Surrogate-model predictions

S on O's site next to interstitial F in hexagonal La2O3 was studied in surrogate HSE06 (remark: shallow levels aren't counted), where its +5/+3 level relative to the VBM equals 1.32 eV. Within ML-estimated HSE06 hybrid DFT, Cl on Si's site next to vanadium (V, which isn't a vacancy) on C's site in 4H-SiC [P63mc] (remark: shallow levels aren't counted) is found to have a (0/-1) defect level above the top of the valence band of 2.47 eV. The nearest-neighbour configuration of a vacancy left by a missing P atom and a single C atom replacing P in zinc-blende GaP was studied in ML-HSE06 (remark: shallow levels aren't counted), where its transition level above valence band (0/-2) equals 1.51 eV. A single S atom replacing O as a nearest neighbour of the Y_Hf substitutional defect in HfSiO4 [I41/amd] was studied in ML-HSE06 (remark: shallow levels aren't counted), where its ε(+1/-1) referenced to the valence band edge equals 2.04 eV. Within ML-HSE06, the Se_As-C_i complex in zinc-blende GaAs (remark: shallow levels aren't counted) is found to have a +1/0 level, VBM-referenced of 0.69 eV. Within ML-predicted HSE06, a single Li atom replacing Hf immediately neighbouring Si occupying one Hf site in polar orthorhombic HfO2 (remark: shallow levels aren't counted) is found to have a ε(-3/-5) referenced to the valence band edge of 5.61 eV. Chlorine at an oxygen site paired with yttrium substituting for titanium in rutile TiO2 was studied in estimated HSE06 (remark: shallow levels aren't counted), where its transition level above valence band (+4/+2) equals 0.38 eV. Within estimated HSE06, a complex of C occupying one Si site and Se occupying one O site at nearest-neighbour separation in alpha-quartz SiO2 [P3221] (remark: shallow levels aren't counted) is found to have a +2/+1 charge-state transition energy above the VBM of 1.31 eV. Cl on the O site next to a Cr interstitial in wurtzite ZnO [P63mc] was studied in ML-predicted HSE06 (remark: shallow levels aren't counted), where its location of ε(+3/+2) above the valence band edge equals 0.96 eV. Within ML-HSE06, a Li_Zr substitution beside a Li_Hf substitution in Hf0.5Zr0.5O2 in hafnia's polar orthorhombic form, with Hf and Zr in alternate (001) planes (remark: shallow levels aren't counted) is found to have a -4/-6 thermodynamic level (from VBM) of 2.39 eV. Within ML-predicted HSE06, a C interstitial beside substitutional Sn on the Si sublattice in β-Si3N4 (remark: shallow levels aren't counted) is found to have a thermodynamic -1/-2 level above the valence band of 3.78 eV. Within ML-predicted HSE06, substitutional germanium on the silicon sublattice next to a chlorine interstitial in silicon (remark: shallow levels aren't counted) is found to have a +1/0 level, VBM-referenced of 1.07 eV. A vacancy left by a missing S atom in the first coordination shell of a single K atom replacing W in 2H-WS2 was studied in estimated HSE06 (remark: shallow levels aren't counted), where its location of ε(0/-1) above the valence band edge equals 0.38 eV. Within ML-estimated HSE06, Sn on the Al sublattice next to Nb occupying one Al site in wurtzite AlN [P63mc] (remark: shallow levels aren't counted) is found to have a position of the +3/+2 level above the VBM of 2.42 eV. A complex of Sc replacing a Zr atom and a Na atom at an interstitial site in ZrSiO4 [I41/amd] was studied in ML-HSE06 (remark: shallow levels aren't counted), where its +1/0 ionization level above the VBM equals 0.17 eV. Bi on C's site next to interstitial Cr in diamond (C) was studied in ML-HSE06 (remark: shallow levels aren't counted), where its transition level above valence band (+3/+2) equals 0.55 eV.